Task: estimate the ML-DFT (r2SCAN) result for PtPd2OsSnNb (P4mm).
Answer: C13 169 GPa

Task: estimate the ML-DFT (r2SCAN) result for TaTiS3 (P2_1/m).
Answer: C13 50 GPa